Learned estimates of DFT results (not first-principles results):

ML-r2SCAN+U shifted to the HSE06 gap run on Ca3MnSb2O9 [Pmmm] finished: ideal PCE at 0.5 μm absorber thickness (direct transitions only) = 5.7 %
ML-r2SCAN+rVV10 run on Ba3Pd4Bi2 [C2/m] finished: formation energy per atom including spin-orbit coupling = -0.74 eV atom⁻¹
ML-r2SCAN+rVV10 with HSE06 band edges run on Sc2CF2 [P-3m1], substitutional N on the C site (remark: further charges may be stable) finished: E_CBM - E(+1/0) = 0.00 eV
ML-r²SCAN run on CaLaY2Ru [P4/mmm] finished: imaginary part of the interband dielectric function at 0.5 eV = 52
ML-r2SCAN+rVV10 shifted to the HSE06 gap run on C9H16Pt10N2 [C2/c] finished: direct absorption onset at α = 10 μm⁻¹ = 1.78 eV
ML-r²SCAN run on Er2Ni3Pt5 [Ibam] finished: imaginary part of the interband dielectric function at 1.25 eV = 36.5
ML-r²SCAN run on La4VPt10Se2 [C2/m] finished: universal elastic anisotropy index = 0.39
ML-r²SCAN run on CaY2Si2 [P63/mmc] finished: ρλ = 64.2 ×10⁻¹⁶ Ω m²
ML-r²SCAN run on Ce6C2As [P-31m] finished: energy of cohesion = 5.17 eV atom⁻¹
ML-r²SCAN run on BiAlP2Se8 [Pbca] finished: C33 = 36 GPa
ML-r²SCAN run on Ca3Sc4Al5ZnIn [P-3m1] finished: real part of the dielectric function at 633 nm = -1.4
ML-r²SCAN run on Ti2Rh5AlB2 [P4/mbm] finished: C44 = 113.5 GPa
ML-r²SCAN run on Hf2Al [I4/mcm] finished: D(EF) with spin-orbit interaction = 0.92 per eV per atom
ML-r2SCAN+rVV10 with HSE06 band edges run on ZrSiO4(100)/Bi2Se3(0001) stack finished: conduction band step from Bi2Se3 to ZrSiO4 = 3.28 eV
ML-HSE06 + spin-orbit coupling run on AlAs/In0.25Ga0.75As0.75Sb0.25 on GaAs(001) finished: estimated band gap of In0.25Ga0.75As0.75Sb0.25 = 0.65 eV
ML-r2SCAN+rVV10 run on ZnVTe2 [Cm] finished: ΔE to next CB (same spin) = 0.10 eV